Estimated by a model fitted to DFT

crystal & symmetry & case & theory & result \\
\hline
low quartz (SiO2) & - & Hf on Si's site next to Te on O's site & estimated HSE06 & fixed-charge binding energy for Hf_Si(0) + Te_O(0) → Hf_Si–Te_O(0) 0.44 eV \\
InGaZnO4 & P2/m & one O atom in an interstitial position directly beside Lu on the Ga sublattice, an ordered alloy & ML-HSE06 & neutral complex dissociation energy 0.31 eV \\
beta-Ga2O3 & C2/m & Zr on Ga's site next to interstitial vanadium (V, which isn't a vacancy) & surrogate HSE06 hybrid DFT & association energy (> 0 is attractive) for neutral pair from neutral constituents 0.16 eV \\
3C-SiC & F-43m & P substituting for Si and substitutional Pd on the Si site side by side & ML-HSE06 & energy gain upon P_Si(+1) + Pd_Si(0) → P_Si–Pd_Si(+1) 0.1 eV \\